Estimated by a model fitted to DFT

Crystal	Symmetry	System	Method	Result
wurtzite AlN	P63mc	Br on N's site next to a vacancy of Al	surrogate HSE06	Eb (positive means attraction) for Br(N)• + Vac(Al)′′′ ⇌ (Br(N)-Vac(Al))′′ 3.95 eV
alpha-quartz SiO2	P3221	interstitial K next to interstitial O	ML-predicted HSE06	Eb (positive means attraction) for neutral pair from neutral constituents 5.04 eV
monoclinic HfO2	P21/c	potassium–copper defect pair (K(Hf)–Cu(i))	ML-HSE06	Eb (positive means attraction) for K(Hf)′′′ + Cu(i)•• ⇌ (K(Hf)-Cu(i))′ 1.8 eV
h-BN	P63/mmc	Sc on B's site next to interstitial Li	estimated HSE06	Eb (positive means attraction) for Fermi energy at the conduction band edge 1.87 eV
Si	-	silver–gallium defect pair (Ag(Si)–Ga(Si))	estimated HSE06	Eb (positive means attraction) for neutral pair from neutral constituents 1.33 eV
α-Al2O3	R-3c	zinc–oxygen defect pair (Zn(Al)–O(i))	estimated HSE06	Eb (positive means attraction) for Fermi energy at mid-gap 0.25 eV
cubic In2O3	-	beryllium–copper defect pair (Be(In)–Cu(i))	ML-predicted HSE06	Eb (positive means attraction) for Be(In)′ + Cu(i)• ⇌ (Be(In)-Cu(i))× 1.3 eV
monoclinic Ga2O3	-	fluorine–strontium defect pair (F(O)–Sr(Ga))	ML-predicted HSE06	Eb (positive means attraction) for neutral pair from neutral constituents 4.24 eV
4H-SiC	-	nitrogen–sodium defect pair (N(C)–Na(i))	ML-estimated HSE06	Eb (positive means attraction) for N(C)• + Na(i)• ⇌ (N(C)-Na(i))•• -0.52 eV
β-Si3N4	P63/m	C on N's site next to Sn on Si's site	ML-estimated HSE06	Eb (positive means attraction) for C(N)′ + Sn(Si)× ⇌ (C(N)-Sn(Si))′ 0.16 eV
wurtzite GaN	P63mc	vacancy of N next to interstitial Cu	ML-HSE06	Eb (positive means attraction) for neutral pair from neutral constituents 2.31 eV
ZnO	-	silver–phosphorus defect pair (Ag(Zn)–P(O))	ML-estimated HSE06	Eb (positive means attraction) for neutral pair from neutral constituents 1.29 eV
diamond (C)	-	tin–copper defect pair (Sn(C)–Cu(i))	ML-HSE06	Eb (positive means attraction) for Sn(C)× + Cu(i)• ⇌ (Sn(C)-Cu(i))• 0.01 eV
fluorite CaF2	-	phosphorus–chromium defect pair (P(F)–Cr(i))	ML-predicted HSE06	Eb (positive means attraction) for neutral pair from neutral constituents 3.77 eV